CsKHgGeTe4 in C2/c, at 300 K by ML-r²SCAN+rVV10 → isotopically pure lattice thermal conductivity 0.257 W/(m K)
C14H11F6N2OSe in P-1 by ML-r²SCAN+rVV10 → mean electron effective mass 6.4 m_e